Estimated by a model fitted to DFT

Compound  Symmetry  Case  Theory  Remark  Result
low quartz (SiO2)  -  (Ag_Si + O_i) complex  ML-estimated HSE06  -  pairing energy for Ag_Si (q = -3) + O_i (q = -2) -> (Ag_Si-O_i) (q = -5) (> 0 is attractive) -2.51 eV
tetragonal ZrO2  -  migration of the Pt interstitial, q = +2  ML-predicted r2SCAN  -  migration barrier 2.23 eV
monoclinic HfZrO4  #7  (Be_Zr + P_O) complex, an ordered alloy  ML-HSE06  shallow levels aren't counted  (-/3-) CTL above the VBM 3.35 eV
4H-SiC  -  (Mg_Si + Si_i) complex  surrogate HSE06  -  pairing energy for Mg_Si (q = -2) + Si_i (q = 0) -> (Mg_Si-Si_i) (q = -2) (> 0 is attractive) 1.14 eV
2H-MoS2  #194  (Ag_Mo + Mg_Mo) complex  ML-HSE06  shallow levels aren't counted  (0/-) CTL above the VBM 0.26 eV
ZrN  Fm-3m  B migration by the vacancy mechanism, rock-salt, on N's site, paired with a vacancy of N  surrogate r2SCAN  -  migration barrier 4.01 eV
Si  -  defect pair of a monovacancy and a vanadium interstitial defect  surrogate HSE06  -  pairing energy for V_Si (q = -1) + vanadium_i (q = 0) -> (V_Si-vanadium_i) (q = -1) (> 0 is attractive) 3.01 eV
rutile SnO2  #136  (Ag_Sn + Sn_O) complex  surrogate HSE06  -  pairing energy for Ag_Sn (q = -1) + Sn_O (q = +4) -> (Ag_Sn-Sn_O) (q = +3) (> 0 is attractive) 5.71 eV
ferroelectric orthorhombic HfO2  -  defect pair of W replacing Hf and a vanadium interstitial defect  surrogate HSE06  shallow levels aren't counted  (3+/2+) CTL above the VBM 2.88 eV
zinc-blende SiGe  F-43m  O on Si's site next to vanadium (V, which isn't a vacancy) on Si's site, an ordered alloy  ML-predicted HSE06  -  pairing energy for O_Si (q = 0) + vanadium_Si (q = 0) -> (O_Si-vanadium_Si) (q = 0) (> 0 is attractive) 0.57 eV
rutile GeO2  -  (C_O + In_Ge) complex  surrogate HSE06  shallow levels aren't counted  (-/2-) CTL below the CBM 0.78 eV
BN  F-43m  S on N's site next to interstitial K  ML-HSE06  -  pairing energy for neutral defects (> 0 is attractive) -0.14 eV
wurtzite AlN  P63mc  Fe on Al's site next to a vacancy of Al  ML-predicted HSE06  -  pairing energy for EF = Ev + Eg/2 (> 0 is attractive) 0.4 eV
zircon-type HfSiO4  -  (In_Si + H_i) complex  ML-predicted HSE06  shallow levels aren't counted  (0/2-) CTL above the VBM 5.12 eV
2H-WSe2  -  defect pair of O replacing Se and a vanadium interstitial defect  ML-HSE06  -  pairing energy for neutral defects (> 0 is attractive) 0.16 eV
cubic Y2O3  Ia-3  La on Y's site next to Mg on Y's site  ML-estimated HSE06  shallow levels aren't counted  (0/-) CTL above the VBM 0.99 eV
bixbyite Sc2O3  -  migration of the Be_Sc–V_Sc pair, q = -4  ML-r2SCAN  -  migration barrier 1.92 eV
zinc-blende ZnS  F-43m  F on S's site next to F on S's site  estimated HSE06  -  pairing energy for F_S (q = -1) + F_S (q = -1) -> (F_S-F_S) (q = -2) (> 0 is attractive) 0.21 eV
cubic In2O3  -  (Ga_In + Na_i) complex  estimated HSE06  -  pairing energy for Ga_In (q = 0) + Na_i (q = +1) -> (Ga_In-Na_i) (q = +1) (> 0 is attractive) 0.23 eV
ZnO  -  (C_Zn + Y_Zn) complex  surrogate HSE06  -  pairing energy for C_Zn (q = 0) + Y_Zn (q = +1) -> (C_Zn-Y_Zn) (q = +1) (> 0 is attractive) 0.74 eV
ordered zinc blende InGaAs2  -  migration of the Pt interstitial, q = +1  ML-r2SCAN  -  migration barrier 0.37 eV
hexagonal La2O3  -  migration of the Pd interstitial, q = +4  ML-estimated r2SCAN  -  migration barrier 1.59 eV
GaN  -  (Fe_Ga + La_Ga) complex  ML-predicted HSE06  -  pairing energy for neutral defects (> 0 is attractive) 0.13 eV
β-Si3N4  -  (Sc_Si + H_i) complex  estimated HSE06  shallow levels aren't counted  (0/2-) CTL above the VBM 4.03 eV
monoclinic InGaZnO4  #10  (N_O + Sc_Ga) complex, an ordered alloy  ML-HSE06  shallow levels aren't counted  (5+/4+) CTL below the CBM 2.74 eV
wurtzite BeO  P63mc  P on O's site next to Si on Be's site  surrogate HSE06  shallow levels aren't counted  (2+/+) CTL above the VBM 1.42 eV
zinc-blende GaP  F-43m  S on P's site next to a vacancy of Ga  ML-predicted HSE06  -  pairing energy for S_P (q = +1) + V_Ga (q = -1) -> (S_P-V_Ga) (q = 0) (> 0 is attractive) 1.17 eV
θ-Al2O3  -  migration of the C interstitial, q = +4  ML-predicted r2SCAN  -  migration barrier 1.67 eV
BAs  F-43m  Ge migration by the interstitial mechanism, zinc-blende, charge +2  estimated r2SCAN  -  migration barrier 1.91 eV
ZnTe  -  migration of the In interstitial, q = +1  ML-estimated r2SCAN  -  migration barrier 1.12 eV
GaAs  -  (Si_Ga + Ta_Ga) complex  estimated HSE06  shallow levels aren't counted  (2+/+) CTL above the VBM 0.62 eV
C  Fd-3m  B on C's site next to interstitial Cl  estimated HSE06  shallow levels aren't counted  (+/0) CTL above the VBM 0.03 eV